Approximate values from a learned model for real and hypothetical materials (not calculations)

[ML-DFT-r2SCAN] intermetallic La3Sr2Al5Sn [P-6m2]: shear elastic modulus = 31.4 GPa
[an ML model of a dielectric-dependent hybrid + SOC] YxBi1−xScO3 (x = 0.5)/Ba0.5Ca0.5Zr0.25Hf0.75O3 heterostructure grown on Ba0.5Pb0.5Sn0.5Ti0.5O3(001) (remark: this method failed a lab check): CBM of Ba0.5Ca0.5Zr0.25Hf0.75O3 relative to Y0.5Bi0.5ScO3 = 0.33 eV
[ML-DFT-r2SCAN] barium tantalum oxide (BaTa8O14) [Pbam]: shear elastic modulus = 125 GPa
[ML-DFT-r2SCAN] Cr14Ni9WO55 [I-42m]: bulk modulus B0 = 59 GPa
[ML-DFT-r2SCAN] intermetallic Co24Pt5 [I4/m]: heat of formation = -0.03 eV/atom
[ML-HSE06 + SOC] In0.9375Ga0.0625As0.5P0.5/InP heterostructure grown on GaAs0.5P0.5(110) (remark: this method failed a lab check): CBM of InP relative to In0.9375Ga0.0625As0.5P0.5 = 0.21 eV
[ML-r2SCAN+rVV10, from the Fermi surface] Y4GeAs3 [P3m1]: average unscreened plasma frequency = 2.79 eV
[ML-DFT-r2SCAN] ZrAg/ZnO(10-10) Schottky junction: interface energy = -2.76 J/m2
[ML-r2SCAN+U and HSE06] MnCrNiAg3F12 [P-1]: ε(0) = 7.5
[ML-DFT-HSE06] CaMnO2Cl [C2/m]: estimated E_gap = 3.11 eV
[ML-DFT-r2SCAN] BaSrCuSi [Amm2]: bulk modulus B0 = 30.2 GPa
[ML-DFT-r2SCAN] intermetallic KYBi2(103) surface [P4/nmm]: work function = 3.41 eV
[ML-DFT-HSE06] yttrium gold oxide (YAuO2) [P63/mmc], (11-20) face, from the bulk band edges: ionization potential = 4.96 eV
[ML-r2SCAN with HSE06 band edges] GdAl23Ge6O48 [Pm], point defect V_Al, defect formation energy minimized over growth conditions (remark: further charges may be stable): E_form (EF at midgap) = 2.96 eV
[ML-r2SCAN+U+rVV10] hafnium thallium tin sulfide (Hf2TlSnS7) [P-1] (remark: without LO-TO splitting): highest Γ-point phonon frequency = 379 cm⁻¹
[ML-DFT-HSE06] bismuth cadmium oxide (Bi3Cd5O12) [P-62m]: estimated E_gap = 0.00 eV